## MgHf4Se8 (space group C2/m, monoclinic)
ML-r2SCAN results
bulk modulus K: 46.3 GPa

## K4In3Cu3Ni9Ag (space group R3m, rhombohedral)
ML-r²SCAN+rVV10 results
bulk modulus K: 38.6 GPa

## La4SbAs2P (space group P2/m)
ML-r²SCAN+rVV10 results
bulk modulus K: 69 GPa

## SrHf2MgZnO7 (space group P213, cubic)
ML-r2SCAN results
bulk modulus K: 139 GPa

## KNaTiF6 (space group Pbcm, orthorhombic)
ML-r2SCAN results
bulk modulus K: 31.7 GPa

## La4Ni3Pb4 (space group R3)
ML-r2SCAN results
bulk modulus K: 63 GPa

## Ca3Zr4Cr2N9 (space group Cmcm, orthorhombic)
ML-r2SCAN results
bulk modulus K: 175 GPa

## Dy2Ru2Sn (space group C2/c, monoclinic)
ML-PBEsol results
bulk modulus K: 115 GPa